Machine-learning estimates, not calculations

With ML-estimated hybrid DFT (HSE06), we obtain for Sc on Si's site next to interstitial Be in 4H-SiC (P63mc) (remark: shallow levels aren't counted) a transition level above valence band (+1/-1) of 2.7 eV. With surrogate hybrid DFT (HSE06), we obtain for a Hᵢ-C_Al pair in θ-alumina (C2/m) (remark: shallow levels aren't counted) a transition level above valence band (0/-2) of 5.64 eV.